Machine-learning estimates, not calculations

diamond (carbon), Cl-O pair (Cl$_{C}$–O$_{i}$) by surrogate hybrid DFT (HSE06) -> binding energy (positive if they attract) (Fermi level at the valence band's top) 1.19 eV
cubic ceria, C-Ni pair (C$_{i}$–Ni$_{i}$) by surrogate hybrid DFT (HSE06) -> binding energy (positive if they attract) (C_i(-2) + Ni_i(0) → C_i–Ni_i(-2)) 1.07 eV
rhombohedral perovskite lanthanum aluminate, C-vacancy pair (C$_{La}$–V$_{La}$) by estimated hybrid DFT (HSE06) (remark: shallow levels aren't counted) -> transition level above valence band (-4/-6) 4.69 eV
gallium antimonide, complex of Sn on the Ga site and interstitial vanadium by ML-estimated hybrid DFT (HSE06) (remark: shallow levels aren't counted) -> transition level above valence band (+2/+1) 0.38 eV
zircon-type hafnium silicate, As-N pair (As$_{Hf}$–N$_{O}$) by surrogate hybrid DFT (HSE06) -> binding energy (positive if they attract) (As_Hf(+1) + N_O(+1) → As_Hf–N_O(+2)) 0.71 eV
zinc oxide, In-Y pair (In$_{Zn}$–Y$_{Zn}$) by ML-hybrid DFT (HSE06) -> binding energy (positive if they attract) (In_Zn(+1) + Y_Zn(+1) → In_Zn–Y_Zn(+2)) -0.46 eV
rutile germanium dioxide (P4$_2$/mnm, no. 136), Hf-Sb pair (Hf$_{Ge}$–Sb$_{Ge}$) by ML-predicted hybrid DFT (HSE06) -> binding energy (positive if they attract) (Fermi level at the conduction band's bottom) 0.04 eV
monoclinic IGZO (P2/m, no. 10), Be-Be pair (Be$_{In}$–Be$_{Zn}$), ordered mixed crystal by ML-hybrid DFT (HSE06) -> binding energy (positive if they attract) (Be_In(+1) + Be_Zn(+1) → Be_In–Be_Zn(+2)) 0.1 eV
BeO (P63mc), P migration by the interstitial mechanism, wurtzite, charge +3 by ML-predicted DFT (r2SCAN) -> migration barrier 2.38 eV
β-silicon nitride, Ga-Te pair (Ga$_{Si}$–Te$_{N}$) by surrogate hybrid DFT (HSE06) -> binding energy (positive if they attract) (Ga_Si(0) + Te_N(+2) → Ga_Si–Te_N(+2)) 1.88 eV
β-gallium oxide, As-vacancy pair (As$_{O}$–V$_{O}$) by surrogate hybrid DFT (HSE06) -> binding energy (positive if they attract) (As_O(+3) + v_O(+2) → As_O–v_O(+5)) -1.04 eV
4H-silicon carbide, Co-K pair (Co$_{C}$–K$_{i}$) by ML-estimated hybrid DFT (HSE06) -> binding energy (positive if they attract) (between neutral defects) 2.31 eV
α-quartz silica, B-Re pair (B$_{Si}$–Re$_{Si}$) by surrogate hybrid DFT (HSE06) -> binding energy (positive if they attract) (Fermi level at the valence band's top) 0.49 eV
tetragonal zirconia (P4$_2$/nmc, no. 137), Sn hopping between interstitial positions, tetragonal, +2 charge state by estimated DFT (r2SCAN) -> migration barrier 1.73 eV
diamond cubic Si (Fd-3m), Pd on Si's site next to Pt on Si's site by estimated hybrid DFT (HSE06) (remark: shallow levels aren't counted) -> transition level above valence band (-1/-2) 1.05 eV
cubic Y2O3 (Ia-3), N on O's site next to S on O's site by ML-predicted hybrid DFT (HSE06) (remark: shallow levels aren't counted) -> transition level above valence band (+5/+4) 0.81 eV
hexagonal La2O3 (P-3m1), Zn on La's site next to a vacancy of La by surrogate hybrid DFT (HSE06) (remark: shallow levels aren't counted) -> transition level above valence band (-2/-4) 1.82 eV
polar orthorhombic hafnium oxide (Pca2$_1$, no. 29), Si-Cu pair (Si$_{Hf}$–Cu$_{i}$) by surrogate hybrid DFT (HSE06) -> binding energy (positive if they attract) (Si_Hf(0) + Cu_i(-1) → Si_Hf–Cu_i(-1)) 1.88 eV
tetragonal zirconium silicate (I4$_1$/amd, no. 141), As hopping between interstitial positions, zircon-type, +3 charge state by estimated DFT (r2SCAN) -> migration barrier 1.29 eV
alpha-alumina (R-3c, no. 167), C-F pair (C$_{Al}$–F$_{i}$) by estimated hybrid DFT (HSE06) (remark: shallow levels aren't counted) -> transition level above valence band (-2/-4) 6.74 eV
c-boron nitride, C-K pair (C$_{N}$–K$_{B}$) by ML-predicted hybrid DFT (HSE06) -> binding energy (positive if they attract) (between neutral defects) 2.09 eV
gallium nitride, Mn-Zn pair (Mn$_{Ga}$–Zn$_{Ga}$) by estimated hybrid DFT (HSE06) -> binding energy (positive if they attract) (Mn_Ga(+1) + Zn_Ga(-1) → Mn_Ga–Zn_Ga(0)) 0.67 eV
cubic scandium oxide (Ia-3, no. 206), vacancy-assisted diffusion of substitutional Ta on Sc sites, bixbyite, -1 charge state by ML-DFT (r2SCAN) -> migration barrier 3.49 eV
germanium, Te-Mn pair (Te$_{Ge}$–Mn$_{i}$) by surrogate hybrid DFT (HSE06) (remark: shallow levels aren't counted) -> transition level above valence band (+2/+1) 0.43 eV
romarchite (tin monoxide), complex of Ta on the Sn site and interstitial vanadium by surrogate hybrid DFT (HSE06) -> binding energy (positive if they attract) (Ta_Sn(+1) + vanadium_i(+3) → Ta_Sn–vanadium_i(+4)) -0.58 eV
aluminum nitride, Mo hopping between interstitial positions, +3 charge state by ML-predicted hybrid DFT (HSE06) -> migration barrier 2.29 eV
rhombohedral yttrium oxyfluoride (R-3m, no. 166), Fe hopping between interstitial positions, rhombohedral, +3 charge state by surrogate hybrid DFT (HSE06) -> migration barrier 1.56 eV
monoclinic ordered Hf$_{0.5}$Zr$_{0.5}$O$_2$ (Pc, no. 7), As-Mn pair (As$_{Zr}$–Mn$_{i}$), ordered mixed crystal by ML-estimated hybrid DFT (HSE06) (remark: shallow levels aren't counted) -> transition level above valence band (+2/0) 3.17 eV
zinc-blende Si$_{0.5}$Ge$_{0.5}$, Co-Ga pair (Co$_{Si}$–Ga$_{Si}$), ordered mixed crystal by ML-estimated hybrid DFT (HSE06) -> binding energy (positive if they attract) (Co_Si(+1) + Ga_Si(-1) → Co_Si–Ga_Si(0)) 0.27 eV
2H-molybdenum disulfide, La-vacancy pair (La$_{Mo}$–V$_{S}$) by estimated hybrid DFT (HSE06) -> binding energy (positive if they attract) (between neutral defects) 1.19 eV
magnesium oxide, Ca-Be pair (Ca$_{Mg}$–Be$_{i}$) by ML-predicted hybrid DFT (HSE06) -> binding energy (positive if they attract) (Fermi level at the conduction band's bottom) 0.29 eV
Si2N2O (Cmc21), Nb on Si's site next to P on Si's site by surrogate hybrid DFT (HSE06) -> binding energy (positive if they attract) (Nb_Si(-1) + P_Si(-3) → Nb_Si–P_Si(-4)) -0.59 eV